Approximate values from a learned model for known or invented materials

Compound  Symmetry  Method  Result
Co2La2SiP  P31m  ML-r2SCAN+rVV10  root mean square (RMS) electron velocity on the Fermi surface 2.82 ×10⁵ m/s
La7InAl8O24 (lanthanum indium aluminum oxide)  Pm-3m  ML-r2SCAN shifted to the HSE06 gap  RI at 589 nm 2.05